compound  space group  case  method  remark  result
a-SiO2/a-HfO2 (oxide layer: 50% Ba + 50% Li)  -  -  ML-r2SCAN  a learned potential made the glass; this method failed a lab check; the HfO2 is largely crystalline  change in threshold voltage -1.199 V
Ru(0001)–1L-PdSe2 interface  -  -  ML-r²SCAN+rVV10 with HSE06 band edges  this method failed a lab check  Schottky barrier Φn 1.07 eV
Ta2TiAl8Fe10  I4/mmm  -  ML-r2SCAN  -  G-modulus 139 GPa
C14H19NO5S  #4  (100) slab  ML-r2SCAN  -  valence band maximum below the vacuum level 5.42 eV
LiRa4Nb3O12  #229  -  ML-r2SCAN  -  effective mass of a hole (m*h) 2.67 m_0
Nb2MoSe6  #12  -  ML-HSE06  -  estimated E_gap 0.00 eV
MnZnTeF11  Ibam  -  ML-HSE06  -  estimated E_gap 2.95 eV
interface of GaAs1−xPx (x = 0.875) with InxGa1−xSb (x = 0.1875) (substrate: GaAs(001))  -  -  ML-HSE06+SOC  this method failed a lab check  VBM of GaAs0.125P0.875 relative to In0.1875Ga0.8125Sb -1.40 eV
CaY8Mg6Sc  #123  -  ML-r2SCAN  -  free-carrier plasma frequency 2.25 eV
TiTl2Sb4Br2Cl2  C2/m  -  ML-r²SCAN and r²SCAN+rVV10  -  total (electronic + ionic) dielectric constant 20.3
YbBeH4  #15  (11-1) slab  ML-PBEsol  -  γ_surf 0.68 J/m2
La0.8Sm0.2O1.5/4H-SiC heterojunction  -  -  ML-r²SCAN with hybrid band edges  a learned potential made the glass; this method failed a lab check; 4f levels left out  CBM of La0.8Sm0.2O1.5 relative to 4H-SiC -0.03 eV
Na3ScIn2S6  #12  -  ML-r2SCAN  -  estimated E_gap 2.35 eV
Po7CrV8O32  P1  -  ML-r2SCAN  -  E_form -1.92 eV atom⁻¹
calcium carbodiimide  #166  silicon substitutional on nitrogen (Si_{N})  ML-r²SCAN with HSE06 band edges  further charges may be stable  (0/−) level relative to the valence band maximum 2.77 eV
Rb2Ba3Sr8Te12  #166  temperature: 300  ML-r2SCAN  -  average lattice thermal conductivity κL at 300 K without isotope scattering (Boltzmann transport equation, r2SCAN) 3.08 W m-1 K-1
Pd8Ga2Sn  C2/m  -  ML-r2SCAN  -  E_form -0.50 eV atom⁻¹
RuAl(110) on TaN-ended TaN(11−21) (ε-TaN structure)  -  -  ML-r²SCAN+rVV10  this method failed a lab check  interfacial work of separation 3.46 J/m2
Ba6Gd2Ir3O18  C2/m  -  ML-r2SCAN  -  E_form -2.37 eV atom⁻¹
Y3ScAl5Pt2  P2/m  -  ML-r2SCAN  -  free-carrier plasma frequency 3.30 eV
ordered SnTe0.5S1.5  #6  -  ML-r²SCAN+rVV10  -  estimated E_gap 0.45 eV
amorphous Si52Al43Ti5 oxynitride with 40% N  -  -  an ML model of a learned potential  -  density (d) 2.84 g/cm3
interface of CaHfO3 with BiAlxSc1−xO3 (x = 0.25) (substrate: KSbO3(001))  -  -  an ML model of a dielectric-dependent hybrid+SOC  this method failed a lab check  CBM of BiAl0.25Sc0.75O3 relative to CaHfO3 -1.88 eV
Y2CSe  R3m  Cl on C's site, in the growth that favours it most  ML-r²SCAN with HSE06 band edges  further charges may be stable  formation energy (EF = Eg/2) -0.16 eV